## Ba<sub>2</sub>NiTeO<sub>6</sub> (space group #14), temp. 300 K
ML-r2SCAN+U results
isotopically pure κ<sub>ph</sub>: 2.5 W m⁻¹ K⁻¹

## hexagonal AlMnDy3S7 (space group P63), at 300 K
ML-DFT-r2SCAN results
isotopically pure κ<sub>ph</sub>: 1.6 W m⁻¹ K⁻¹

## CdAlSiAs<sub>3</sub> (space group #9)
ML-DFT-r2SCAN results
κ<sub>L</sub> (avg., isotopically pure, 300 K, r2SCAN-BTE): 11 W m⁻¹ K⁻¹

## Ca3TeSe2 (space group P-3m1), at 300 K
ML-r2SCAN+rVV10 results
isotopically pure κ<sub>ph</sub>: 8 W m⁻¹ K⁻¹

## Sr<sub>2</sub>GaGeAs (space group #11)
ML-r2SCAN+rVV10 results
κ<sub>L</sub> (avg., isotopically pure, 300 K, r2SCAN-BTE): 2.2 W m⁻¹ K⁻¹

## LiBeAsO<sub>4</sub> (space group #5), temp. 300 K
ML-DFT-r2SCAN results
isotopically pure κ<sub>ph</sub>: 17 W m⁻¹ K⁻¹

## BaCu2Te2 (space group I4/mmm)
ML-DFT-r2SCAN results
κ<sub>L</sub> (avg., isotopically pure, 300 K, r2SCAN-BTE): 0.7 W m⁻¹ K⁻¹

## HSnO<sub>3</sub> (space group #161), temp. 300 K
ML-DFT-r2SCAN results
isotopically pure κ<sub>ph</sub>: 15 W m⁻¹ K⁻¹

## ZrTi<sub>15</sub>O<sub>32</sub> (space group #119), temp. 300 K
ML-DFT-r2SCAN results
isotopically pure κ<sub>ph</sub>: 3 W m⁻¹ K⁻¹

## NaS<sub>2</sub> (space group #122), temperature: 300
ML-r2SCAN+D4 results
κ<sub>L</sub> (avg., isotopically pure, 300 K, r2SCAN-BTE): 0.6 W m⁻¹ K⁻¹

## Rb<sub>3</sub>BiTe<sub>3</sub> (space group #198), temperature: 300
ML-r2SCAN+rVV10 results
κ<sub>L</sub> (avg., isotopically pure, 300 K, r2SCAN-BTE): 0.26 W m⁻¹ K⁻¹

## CsNdHgO3 (space group Cmcm)
ML-DFT-r2SCAN results
κ<sub>L</sub> (avg., isotopically pure, 300 K, r2SCAN-BTE): 2.3 W m⁻¹ K⁻¹